Machine-learning estimates, not calculations

{"compound": "Cmc21 Si2N2O(110) on P2/c Lu2WO6(001)", "method": "estimated r2SCAN+rVV10", "ideal work of separation [J/m²]": 2.1}
{"compound": "Fm-3m ZrB12(100)/P63/mmc Er(0001)", "method": "estimated r2SCAN+rVV10", "ideal work of separation [J/m²]": 4.3}
{"compound": "Pm-3m CsCl(100)/Fm-3m K2SiF6(110)", "method": "estimated r2SCAN+rVV10", "ideal work of separation [J/m²]": 0.3}
{"compound": "orthorhombic perovskite-type CaTiO3(100) covered by CoAl(110)", "method": "estimated r2SCAN+rVV10", "remark": "this method failed a lab check: a work of adhesion's change between two substrates", "ideal work of separation [J/m²]": 1.1}
{"compound": "Pnma GeS(100)/Fm-3m Cs2PbCl6(111)", "method": "estimated r2SCAN+rVV10", "ideal work of separation [J/m²]": 0.3}
{"compound": "P4/nmm TaMoN(001)/Fm-3m ScS(100)", "method": "estimated r2SCAN+rVV10", "ideal work of separation [J/m²]": 1}
{"compound": "MnP-type IrSi(011) covered by Rh(111)", "method": "estimated r2SCAN+rVV10", "remark": "this method has passed no lab check, and failed one on pairs that react", "ideal work of separation [J/m²]": 4}
{"compound": "I4/mmm In(101)/P4/mmm FePt(101)", "method": "estimated r2SCAN+rVV10", "ideal work of separation [J/m²]": 2.4}
{"compound": "Fm-3m Ni(111)/Pm-3m VTc(110)", "method": "estimated r2SCAN+rVV10", "ideal work of separation [J/m²]": 5.4}
{"compound": "I41/amd MoB(001)/Pa-3 PdSb2(110)", "method": "estimated r2SCAN+rVV10", "ideal work of separation [J/m²]": 2.4}
{"compound": "Pm-3m TmTl(110)/P21 HfZrO4(10-2) [ferroelectric hafnia (210)]", "method": "estimated r2SCAN+rVV10", "remark": "this method failed a lab check: work of separation", "ideal work of separation [J/m²]": 1.9}
{"compound": "P-421m AgYTe2(101)/P-3m1 Li2CeP2(0001)", "method": "estimated r2SCAN+rVV10", "ideal work of separation [J/m²]": 0.5}
{"compound": "Cmc21 BaMgF4(010) on P3121 BaZnO2(10-12)", "method": "estimated r2SCAN+rVV10", "ideal work of separation [J/m²]": 0.9}
{"compound": "P63/mmc Ti(10-10)/I-4 Ni3P(110)", "method": "estimated r2SCAN+rVV10", "ideal work of separation [J/m²]": 4.3}
{"compound": "Pb(111) on Al-ended AlB2(0001) (aluminium diboride structure)", "method": "estimated r2SCAN+rVV10", "remark": "this method has passed no lab check, and failed one on pairs that react", "ideal work of separation [J/m²]": 1}
{"compound": "P4/mmm TaRu(110)/P-421c Pd4Se(001)", "method": "estimated r2SCAN+rVV10", "ideal work of separation [J/m²]": 4.7}